Surrogate-model predictions

| Crystal | Functional | Remark | Work of separation [J/m²] |
|---|---|---|---|
| cubic ZnS (100)/Sr₄P₂O (001) | surrogate r2SCAN+rVV10 | - | 1.39 |
| I4/mmm In(101) on P21 HfZrO4(10-2) [ferroelectric hafnia (210)] | surrogate r2SCAN+rVV10 | this method failed a lab check: work of separation | 0.82 |
| I4/mcm Ta5Ge3(101) on P-6m2 MoC(11-20) | surrogate r2SCAN+rVV10 | - | 5.11 |
| P4/mmm MnIr(110) on Pm-3m TmAu(110) | surrogate r2SCAN+rVV10 | - | 3.34 |
| YH₂ (111)/cubic GaN (111)B | surrogate r2SCAN+rVV10 | this method failed a lab check: work of separation | 2.88 |
| Mg (0001)/SrTa₂O₆ (100) | surrogate r2SCAN+rVV10 | this method failed a lab check: work of separation | 0.78 |
| KMgF₃ (110)/LaCuOSe (100) | surrogate r2SCAN+rVV10 | - | 0.89 |
| MgS (100)/LaAsTe (001) | surrogate r2SCAN+rVV10 | - | 0.58 |
| tetragonal YSi₂ (001)/ZnCr₂O₄ (110) | surrogate r2SCAN+rVV10 | this method failed a lab check: work of separation | 1.73 |
| interface between Sc (0001) and N-terminated Ti₃AlN (001) | surrogate r2SCAN+rVV10 | this method has passed no lab check, and failed one on pairs that react | 3.11 |
| KF (100)/Ba₃In₂O₆ (001) | surrogate r2SCAN+rVV10 | - | 0.39 |
| MnIr (112)/La₂Zr₂O₇ (110) | surrogate r2SCAN+rVV10 | this method failed a lab check: work of separation | 1.27 |